A fitted model's guesses for real and hypothetical materials (not calculations)

Crystal  Symmetry  Case  Functional  Remark  Result
BiIn2Se4  P4/nnc  P on Se's site, in the growth that favours it most  ML-r2SCAN+rVV10 with HSE06 band edges  further charges may be stable  formation energy with Fermi level in mid gap 0.75 eV
Zn$_4$MoN$_4$  P$\bar{4}$3m  -  ML-DFT-r2SCAN  -  shear modulus 54 GPa
LiCuInGaTe4  I-4  -  ML-r2SCAN+rVV10  -  mean lattice thermal conductivity with one isotope of each element at 300 K by the Boltzmann equation in r2SCAN 6.3 W/(m K)
Ti$_2$AlN on top of diamond(110)  -  -  ML-r2SCAN with HSE06 band edges  this method failed a lab check  electron barrier 4.38 eV
BeZr$_3$Ge$_2$N$_2$  R$\bar{3}$m  -  ML-DFT-r2SCAN  -  formation energy -1.10 eV/atom
rock salt-type titanium nitride (001) with a barium(110) overlayer  -  -  ML-r2SCAN+rVV10  this method failed a lab check  work of separation 0.99 J/m²
Fd$\bar{3}$m TiW(111) [bcc (111)]/P$\bar{4}$2$_1$c Pd$_4$Se(100) interface  -  -  ML-r2SCAN+rVV10  this method failed a lab check  work of separation 5.67 J/m²
BaLaC$_4$  I4$_1$/amd  vacancy-mediated La self-diffusion, path: the easiest  ML-r2SCAN on a learned potential's paths  -  migration barrier 1.47 eV
ZrTa$_3$N$_4$  I4/mmm  Va$_\text{N}$ (q = 0), N-rich  ML-DFT-r2SCAN  -  formation energy 0.78 eV
Fd$\bar{3}$m LuIr$_2$(110)/Cmc2$_1$ potassium triselenide (100) interface, fit 2  -  -  ML-r2SCAN+rVV10  this method failed a lab check  work of separation 2.26 J/m²
Na$_2$GeOS$_2$  Cmc2$_1$  -  ML-DFT-r2SCAN  -  bulk modulus 33.7 GPa
RbCa$_2$Nb$_3$O$_{10}$  P4/mmm  -  ML-DFT-r2SCAN  -  estimated band gap 2.02 eV
interface between Pt$_3$Ag and hafnium silicate  -  -  ML-DFT-r2SCAN  a learned potential made the glass  unrelaxed work of separation 0.72 J/m²
CuSi3  Cmcm  -  ML-DFT-r2SCAN  -  shear modulus 57 GPa
Li$_2$AlGa$_2$Ge$_4$SbP$_8$  P$\bar{4}$  -  ML-DFT-r2SCAN  without LO-TO splitting  highest zone-center phonon 423 cm-1
tantalum carbide on top of H-terminated diamond(110)  -  -  ML-DFT-r2SCAN  -  interface energy 1.49 J/m²